Surrogate-model predictions

hexagonal BaAg5(11-21) covered by hexagonal Ti2AlC(0001) | ML-predicted r2SCAN+rVV10 | work of separation per unit area 2.68 J m⁻²
cubic CaO(100) covered by wolframite-type InNbO4(11-1) | ML-predicted r2SCAN+rVV10 | work of separation per unit area 1.11 J m⁻²
Fd-3m TiW(110) [bcc (110)] on I41/amd Sn(100) | ML-predicted r2SCAN+rVV10 | work of separation per unit area 3 J m⁻²
hexagonal Ti2AlC(0001) covered by CuAu-type NbIr(110) | ML-predicted r2SCAN+rVV10 | work of separation per unit area 5.07 J m⁻²